Surrogate-model predictions for known or invented materials (not simulated directly).

With ML-r²SCAN, we obtain for MgCo₂IrC [P4/mmm] an interband contribution to ε2 at 0.75 eV of 30.4.